Within ML-r2SCAN+rVV10, trigonal As2Fr2S6Sn in P-3m1 is found to have a hole effective mass m_h* of 1.4 m_e.
Within ML-r2SCAN+rVV10 with HSE06 band edges, K(110) on LaAlO3(11−20) (rhombohedral perovskite structure) is found to have an n-SBH of 0.5 eV.